Machine-learning estimates, not calculations

Nb3B2(110) on a ferroelectric orthorhombic ZrO2(110) substrate by ML-predicted r2SCAN+rVV10 (remark: this method failed a lab check: work of separation) → ideal work of separation 2.29 J m-2
Al(111) bonded to Ta-terminated Ta2N(10−11) by ML-predicted r2SCAN+rVV10 (remark: this method has passed no lab check, and failed one on pairs that react) → ideal work of separation 3.63 J m-2
Li(110) on a BaCO3(100) substrate by ML-predicted r2SCAN+rVV10 (remark: this method failed a lab check: work of separation) → ideal work of separation 0.73 J m-2
CoSi2(110) on a LaNi2(110) substrate by ML-predicted r2SCAN+rVV10 → ideal work of separation 3.71 J m-2
TiC(100) on a Sr2In2O5(100) substrate by ML-predicted r2SCAN+rVV10 (remark: this method failed a lab check: work of separation) → ideal work of separation 1.38 J m-2
IrO2(101) on a FePt(001) substrate by ML-predicted r2SCAN+rVV10 → ideal work of separation 4.04 J m-2
NbTe2(20-1) on a Zr3AlN(021) substrate by ML-predicted r2SCAN+rVV10 → ideal work of separation 1.77 J m-2
AlB2-type YSi2(10-11) on a Ti2GaC(0001) substrate by ML-predicted r2SCAN+rVV10 → ideal work of separation 3.58 J m-2
R32 Ni3S2(21-31) on Fm-3m Cu(111) by ML-predicted r2SCAN+rVV10 → ideal work of separation 1.8 J m-2
hexagonal La(0001) on a Mo3Si(110) substrate by ML-predicted r2SCAN+rVV10 → ideal work of separation 3.28 J m-2
Fm-3m Ag(100) on I4/mmm Sr4As2O(001) by ML-predicted r2SCAN+rVV10 (remark: this method failed a lab check: work of separation) → ideal work of separation 0.93 J m-2
K(110) bonded to YAlO3(100) by ML-predicted r2SCAN+rVV10 (remark: this method failed a lab check: a work of adhesion's change between two substrates) → ideal work of separation 0.57 J m-2
Nb3Al2C(100) on a NbIr(100) substrate by ML-predicted r2SCAN+rVV10 → ideal work of separation 4.65 J m-2
P6/mmm SrAg5(0001) on Im-3m V(100) by ML-predicted r2SCAN+rVV10 → ideal work of separation 2.85 J m-2
HfRu(100) on a ScSi(111) substrate by ML-predicted r2SCAN+rVV10 → ideal work of separation 4.24 J m-2
Sb(0001) on InTaO4(010) (wolframite structure) by ML-predicted r2SCAN+rVV10 (remark: this method failed a lab check: a work of adhesion's change between two substrates) → ideal work of separation 0.47 J m-2
Ti4O5(101) on a HfRu(100) substrate by ML-predicted r2SCAN+rVV10 → ideal work of separation 4.45 J m-2
Mo(110) on a NaYS2(0001) substrate by ML-predicted r2SCAN+rVV10 (remark: this method failed a lab check: work of separation) → ideal work of separation 0.41 J m-2
PtTe2(0001) on a ScAl3(111) substrate by ML-predicted r2SCAN+rVV10 → ideal work of separation 1.03 J m-2
Pmmn Cu3Sn(001) on Im-3m Fe(100) by ML-predicted r2SCAN+rVV10 → ideal work of separation 2.9 J m-2
P4/mmm FePt(101) on P3221 SiO2(10-10) by ML-predicted r2SCAN+rVV10 (remark: this method failed a lab check: work of separation) → ideal work of separation 2.06 J m-2
TiGa3(001) on a Bi2SiO5(110) substrate by ML-predicted r2SCAN+rVV10 (remark: this method failed a lab check: work of separation) → ideal work of separation 1.88 J m-2
Pnma NiSi(111) on P4/mmm CuAu(001) by ML-predicted r2SCAN+rVV10 → ideal work of separation 3.62 J m-2
BiNbO4(100) on a RbTbSe2(10-14) substrate by ML-predicted r2SCAN+rVV10 → ideal work of separation 0.77 J m-2
Ti6Ge5(010) on a Fe(110) substrate by ML-predicted r2SCAN+rVV10 → ideal work of separation 3.86 J m-2
Pm-3m RuAl(110) on Fm-3m PbSe(110) by ML-predicted r2SCAN+rVV10 (remark: this method failed a lab check: work of separation) → ideal work of separation 2.03 J m-2
LaGa2(10-12) on a WTe2(001) substrate by ML-predicted r2SCAN+rVV10 → ideal work of separation 0.96 J m-2
Mo3Ga(100) on a cubic La(111) substrate by ML-predicted r2SCAN+rVV10 → ideal work of separation 3.21 J m-2
Ga(111) on a CoPt(100) substrate by ML-predicted r2SCAN+rVV10 → ideal work of separation 3.78 J m-2
NbB(111) on a Dy(10-10) substrate by ML-predicted r2SCAN+rVV10 → ideal work of separation 3.36 J m-2
NbP(101) on a Pt2Si3(0001) substrate by ML-predicted r2SCAN+rVV10 → ideal work of separation 2.6 J m-2
AlB2(10-12) on a NiO(100) substrate by ML-predicted r2SCAN+rVV10 (remark: this method failed a lab check: work of separation) → ideal work of separation 1.88 J m-2